Estimates for ideal, clean interfaces

When cubic YPd3(100) on top of tetragonal Bi2O2Se(103) is calculated with ML-r²SCAN+rVV10 (remark: this method failed a lab check: work of separation), the work of separation is 2.15 J/m².
We ran ML-r²SCAN+rVV10 on tetragonal Y2BiO2(101) on top of tetragonal HfH2(101) and found that its work of separation is 1.33 J/m².
When Tl(0001) on ReO3(110) (rhenium trioxide structure) is calculated with ML-r²SCAN+rVV10 (remark: this method has passed no lab check, and failed one on pairs that react), the work of separation is 0.72 J/m².
We ran ML-r²SCAN+rVV10 on L10 NbIr(100) on top of rhombohedral Pt2Te3(0001) and found that its work of separation is 1.99 J/m².
We ran ML-r²SCAN+rVV10 on Im-3m Fe(100) on I4/m Ti4O5(001) and found that its work of separation is 3.16 J/m².
When orthorhombic Cu2GeTe3(010) on top of cubic SnF3(100) is calculated with ML-r²SCAN+rVV10 (remark: this method failed a lab check: work of separation), the work of separation is 0.32 J/m².
When cubic AlAs(100) on top of orthorhombic SrZnO2(001) is calculated with ML-r²SCAN+rVV10, the work of separation is 1.95 J/m².
We ran ML-r²SCAN+rVV10 on orthorhombic Ir2Si(100) on top of fcc Rh(110) and found that its work of separation is 5.09 J/m².
We ran ML-r²SCAN+rVV10 on bcc Nb(110) on top of orthorhombic SrSn(111) and found that its work of separation is 1.97 J/m².
We ran ML-r²SCAN+rVV10 on trigonal Ag2F(10-10) on top of hexagonal Hf(0001) and found that its work of separation is 4.29 J/m².
When Im-3m Ta(110) on Pnma PrScO3(100) is calculated with ML-r²SCAN+rVV10 (remark: this method failed a lab check: work of separation), the work of separation is 2.26 J/m².
We ran ML-r²SCAN+rVV10 on half-Heusler LiZnN(100) on top of orthorhombic Ag2BaSnS4(001) and found that its work of separation is 1.02 J/m².
When Pm-3m PaIr3(110) on P6/mmm MgB2(10-10) is calculated with ML-r²SCAN+rVV10, the work of separation is 4.71 J/m².
We ran ML-r²SCAN+rVV10 on MAX-phase Ti2AlN(0001) on top of antifluorite Mg2Si(110) (remark: this method failed a lab check: work of separation) and found that its work of separation is 2.91 J/m².
We ran ML-r²SCAN+rVV10 on D03 LaMg3(100) on top of rosiaite-type PbSb2O6(10-12) (remark: this method failed a lab check: work of separation) and found that its work of separation is 3.77 J/m².
We ran ML-r²SCAN+rVV10 on rhombohedral LaCuO3(01-12) on top of A15 Nb3Te(100) and found that its work of separation is 7.5 J/m².
We ran ML-r²SCAN+rVV10 on cubic CoSi2(111) on top of A15 Nb3Au(111) and found that its work of separation is 4.15 J/m².
When tetragonal Nb3Si(100) on top of body-centered tetragonal In(110) is calculated with ML-r²SCAN+rVV10, the work of separation is 2.56 J/m².
We ran ML-r²SCAN+rVV10 on cubic Nb3Al2C(100) on top of rhombohedral Bi4Se3(0001) and found that its work of separation is 1.79 J/m².
When the Pb(111)–GaPO4(01−12) interface is calculated with ML-r²SCAN+rVV10 (remark: this method failed a lab check: a work of adhesion's change between two substrates), the work of separation is 0.31 J/m².
We ran ML-r²SCAN+rVV10 on trigonal SiTe2(0001) on top of trigonal Ta2C(0001) and found that its work of separation is 2.95 J/m².
We ran ML-r²SCAN+rVV10 on cubic LaH2(111) on top of cubic LaMg2(111) and found that its work of separation is 1.23 J/m².
When hexagonal Sr(0001) on top of Mn5Si3-type Y5Si3(0001) is calculated with ML-r²SCAN+rVV10, the work of separation is 1.31 J/m².
We ran ML-r²SCAN+rVV10 on hexagonal Ti2InN(0001) on top of β-Ta2N(10-10) and found that its work of separation is 4.51 J/m².